Calculated results with some random noise added

- ferroelectric orthorhombic HfO₂, Ta-on-Hf substitution (TaHf): approximate DFT-HSE06 charge-state transition level (+/0) under the CBM 1.57 eV
- sapphire (Al₂O₃), vacancy–Zn defect pair (VO–ZnAl): approximate DFT-HSE06 charge-state transition level (+/0) under the CBM 4.27 eV
- monoclinic ordered Hf₀.₅Zr₀.₅O₂ (Pc), vacancy–W defect pair (VZr–WHf), ordered alloy structure: approximate DFT-HSE06 (remark: some electrons of W_Hf–v_Zr(-7) may be the host's own; W_Hf–v_Zr(-7) may not be converged; a level of W_Hf–v_Zr may be missing) charge-state transition level (4-/7-) under the CBM -0.22 eV